# Properties predicted by machine learning for materials that may not exist

We ran ML-r²SCAN with HSE06 band edges on the P vacancy (V_P) in Ba3Ge2P4 in P21/c, #14 (in the growth that favours it most) (remark: further charges may be stable) and found that its formation energy with Fermi level in mid gap is 0.65 eV.

We ran ML-DFT (PBEsol) on TaRh3Ge3 in P63/mmc and found that its predicted band gap is 0.00 eV.

We ran ML-r²SCAN, quasi-harmonic to first order on Ge8Ti3Fe5In12 in Ibam and found that its mean linear thermal expansion at 300 K by r2SCAN is 16.4 10⁻⁶/K.

We ran ML-r²SCAN+rVV10 with HSE06 band edges on TiN (001) in contact with BaO-terminated BaZrO3 (001) (cubic perovskite type) and found that its electron barrier is 0.61 eV.

When LaRh2Ge in P63/mmc, #194 is calculated with ML-DFT (r2SCAN), the bulk modulus is 124 GPa.

When ScGaCr2O6 in R3 is calculated with ML-r²SCAN+U, the hole mass is 5.9 m_e.

We ran ML-HSE06 + SOC on the InAs0.875Sb0.125–AlAs0.1875Sb0.8125 heterointerface (substrate: InP(001)) (remark: this method failed a lab check) and found that its electron barrier from the first layer into the second is 1.05 eV.

When RbY6Ta3Ti2N12 in C2/m, #12 is calculated with ML-DFT (r2SCAN), the bulk modulus is 184 GPa.

We ran ML-r²SCAN+rVV10 with HSE06 band edges on Cr2AlC (0001) on top of orthorhombic CsPbBr3 (010) (remark: this method failed a lab check) and found that its electron barrier is 1.04 eV.

When the Zr3Y/a-HfO2 interface is calculated with ML-DFT (r2SCAN) (remark: a learned potential made the glass), the unrelaxed work of separation is 3.60 J/m².

We ran ML-r²SCAN+rVV10 on amorphous SiO2-B2O3-P2O5 (molar ratio 75.8:12.4:11.8) (remark: a learned potential made the glass) and found that its Young's modulus is 53 GPa.

When Ba5Mn6Al2CuAs9 in Pmn21, #31 is calculated with ML-DFT (r2SCAN), the static permittivity is 18.1.

We ran ML-DFT (r2SCAN) on Hf2TiMo3As3 in P-3m1, #164 and found that its plasma frequency is 2.79 eV.

We ran ML-r²SCAN+rVV10 on amorphous Si30Na28Al23Mg19 oxide (remark: a learned potential made the glass) and found that its density is 2.58 g/cm³.

When the (100) surface of Ga3AlP4 in P-43m is calculated with ML-DFT (r2SCAN), the surface energy is 1.25 J/m2.

We ran ML-r²SCAN+U+rVV10 on BeInF3 in P-1, #2 and found that its hole mass is 0.85 m_e.

We ran ML-DFT (r2SCAN) on ScLa(BO3)2 in R-3 and found that its static permittivity is 16.4.

We ran ML-r²SCAN+rVV10 on Sn(100) on GeO2(0001) (quartz structure) (remark: this method failed a lab check) and found that its work of separation is 0.31 J/m².

We ran ML-r²SCAN+rVV10 on K2AgAs in Pnma and found that its shear modulus is 10.4 GPa.

When a substitutional P impurity at the S site (P_S) in ordered CaSe0.5S0.5 in R-3m, #166 is calculated with an ML model of the study of a defect (r²SCAN+rVV10, against HSE06's band edges) (remark: further charges may be stable), the defect's formation energy in mid-gap, under the growth that favours it is 0.60 eV.

We ran ML-HSE06 + SOC on the MgS0.75Se0.125Te0.125–Al0.125Ga0.875P heterointerface (substrate: GaAs(001)) (remark: this method failed a lab check) and found that its electron barrier from the first layer into the second is -0.43 eV.

When amorphous Te76As15Ga9 is calculated with an ML model of a learned potential, the density is 5.53 g/cm³.

When CaYLiO3 in P21/m, #11 is calculated with ML-DFT (r2SCAN), the electronic permittivity is 3.49.

We ran ML-r²SCAN+rVV10 on amorphous Ge47Te40Si7Sb6 (remark: a learned potential made the glass) and found that its Young's modulus is 35.2 GPa.